These calculated values have been blurred a little, so none is exact.

The approximate HSE06 + SOC value of the segregation energy relative to the bulk for sample 1 of the Si/amorphous Ti0.50Si0.50 junction with Si replaced by As at site 1 of the film (neighbour shell of 4 Ti and 1 Si) is -1.2 eV.
We consider the As-for-Ge substitution in the amorphous layer of the Ti0.50(Si,Ge)0.50/Si0.5Ge0.5 junction (wide sample 3, site 17, local environment: 5 Ti, 1 Ge, 3 Si), for which the approximate HSE06 + SOC (Ansatz) segregation energy relative to the bulk is about -1.36 eV.
Note on a-Ti0.50(Si,Ge)0.50/Si0.5Ge0.5 contact sample 19 with Sb incorporated on Ge site 4 (layer 1, neighbouring atoms: 2 Ti, 2 Ge, 1 Si): segregation energy relative to the bulk with approximate r2SCAN (VASP, relaxed, spin orbit: False) is about -1.06 eV.
Going by approximate r2SCAN (VASP, relaxed), the segregation energy relative to the bulk for Ga substituting for Si in plane 5 (site 3, 4 Si neighbors) at the a-Ti0.50Si0.50/Si interface, sample 8 should be about -0.12 eV.
Applied to As substituting for Si in plane 5 (site 1, 4 Si neighbors) at the a-Ti0.50Si0.50/Si interface, sample 11, approximate r2SCAN (VASP, relaxed, k points: 4) gives the segregation energy relative to the bulk as -0.4 eV.
The approximate HSE06 + SOC functional places the segregation energy relative to the bulk for a substitutional sulfur impurity at the amorphous-Ti0.50Si0.50-on-Si contact (sample 13, atomic plane 1, Si site 2, first shell of 2 Ti and 3 Si) at -1.6 eV.
Turning to selenium replacing silicon at site 1 (surrounded by 1 Ge and 3 Si) in atomic layer 4 of sample 4 of an amorphous Ti0.33(Si,Ge)0.67 contact on Si0.5Ge0.5, the approximate r2SCAN (VASP, unrelaxed, k points: 4) segregation energy relative to the bulk amounts to about -0.50 eV.
According to approximate HSE06 + SOC, the segregation energy relative to the bulk for sample 11 of the Si/amorphous Ti0.50Si0.50 junction with Si replaced by Sn at site 1 of the film (neighbour shell of 6 Ti and 2 Si) equals about 0.7 eV.
With approximate HSE06 + SOC, the segregation energy relative to the bulk for substitutional Se on Si site 8 of plane 4, with 4 Si nearest neighbors, in wide sample 7 of an amorphous Ti0.50Si0.50 contact to Si is about -1.0 eV.
System: Si0.5Ge0.5 contacted by an amorphous Ti0.50(Si,Ge)0.50 film incorporating gallium on silicon site 11 (adjacent to 6 Ti, 1 Ge and 2 Si, sample 4); functional: approximate r2SCAN (VASP, relaxed); segregation energy relative to the bulk: -0.3 eV.
The approximate HSE06 + SOC segregation energy relative to the bulk for B for Si in plane 4 (site 2, with 4 Si as neighbours) at a contact of amorphous Hf0.50Si0.50 on Si, sample 1 is about -0.61 eV.
The approximate HSE06 + SOC number for the segregation energy relative to the bulk of B for Si in plane 3 (site 2, with 4 Si as neighbours) at a contact of amorphous Ti0.50Si0.50 on Si, sample 1 is -1.2 eV.
The entry for Sn substituting for Si in plane 3 (site 3, 4 Si neighbors) at the a-Co0.50Si0.50/Si interface, sample 2 records the approximate r2SCAN (VASP, relaxed) segregation energy relative to the bulk as -0.13 eV.
Modelling substitutional P on Si site 3 (4 Ti and 2 Si neighbors) in layer 1 of the a-Ti0.50(Si,Ge)0.50/Si0.5Ge0.5 interface (sample 6) with approximate HSE06 + SOC, one finds that the segregation energy relative to the bulk is -1.49 eV.
